These calculated values have been blurred a little, so none is exact.

Modelling an arsenic vacancy next to gallium-site beryllium (VAs–BeGa) in zinc-blende gallium arsenide with approximate HSE06 hybrid DFT, one finds that the metastable (0/-1) CTL below the CBM is about 0.3 eV.
Approximate HSE06 hybrid DFT metastable (0/-1) CTL below the CBM for a vacancy of Ge next to interstitial H in rutile GeO2 (P42/mnm) (remark: the host may rearrange around v_Ge–H_i(0); v_Ge–H_i can rearrange into a lower defect): 1.6 eV.
Estimated metastable (+2/+1) CTL below the CBM for the nitrogen self-interstitial next to nitrogen-site arsenic (N_i–As_N) in wurtzite gallium nitride (P6_3mc, No. 186) (approximate HSE06 hybrid DFT): 2.09 eV.
For a hydrogen interstitial next to zirconium-site silicon (H_i–Si_Zr) in monoclinic zirconia (P2_1/c, No. 14), the metastable (+1/0) CTL below the CBM at the approximate HSE06 hybrid DFT level of theory is about 0.6 eV.
Next is C on O's site next to F on O's site in β-Ga2O3 (C2/m) (remark: the host may rearrange around C_O–F_O(+3)), where approximate HSE06 hybrid DFT puts the metastable (+4/+3) CTL below the CBM at 2.5 eV.
The metastable (+3/+2) CTL below the CBM that approximate HSE06 hybrid DFT assigns to Bi on Si's site next to Te on Si's site in diamond cubic Si (Fd-3m) is 1.16 eV.
Going by approximate HSE06 hybrid DFT, the metastable (+4/+3) CTL below the CBM for oxygen-site nitrogen (NO) in monoclinic zirconia should be about 3.47 eV.
For a system consisting of aluminum-site hafnium next to oxygen-site carbon (HfAl–CO) in alpha-alumina (R-3c, No. 167) (remark: C_O–Hf_Al(+7) may not be converged; the host may rearrange around C_O–Hf_Al(+7)), the approximate HSE06 hybrid DFT metastable (+7/+6) CTL below the CBM is 6.0 eV.
Checked the approximate HSE06 hybrid DFT metastable (+3/+2) CTL below the CBM for zinc-site tin next to zinc-site silicon (SnZn–SiZn) in B4 zinc oxide and got 1.46 eV.
Result for arsenic-site oxygen (OAs) in ZB gallium arsenide (remark: the host may rearrange around O_As(-1)), approximate HSE06 hybrid DFT level, metastable (0/-1) CTL below the CBM: 0.9 eV.
The approximate HSE06 hybrid DFT prediction for the metastable (+2/+1) CTL below the CBM of F on O's site next to P on Ge's site in alpha-quartz GeO2 (P3121) is 1.37 eV.
The predicted metastable (-3/-4) CTL below the CBM for Ca on Hf's site next to Sr on Hf's site in monoclinic HfO2 (P21/c), using approximate HSE06 hybrid DFT, is 4.1 eV.
If you need the metastable (0/-1) CTL below the CBM for titanium-site iron (FeTi) in tetragonal strontium titanate (I4/mcm, No. 140) (remark: sensitive to the host's soft mode; the perfect host can distort, which the reference lacks), approximate HSE06 hybrid DFT gives 2.87 eV.
For reference, the approximate HSE06 hybrid DFT metastable (+2/+1) CTL below the CBM for a fluorine interstitial next to nitrogen-site phosphorus (F_i–P_N) in wurtzite gallium nitride is 2.71 eV.
For the metastable (0/-1) CTL below the CBM for zirconium-site lanthanum next to zirconium-site aluminum (LaZr–AlZr) in monoclinic zirconia (P2_1/c, No. 14) (remark: the host may rearrange around Al_Zr–La_Zr(0)), the approximate HSE06 hybrid DFT value is 3.2 eV.
The table lists the approximate HSE06 hybrid DFT metastable (-1/-2) CTL below the CBM for interstitial O in HfO2 (Pca21) as 4.4 eV.
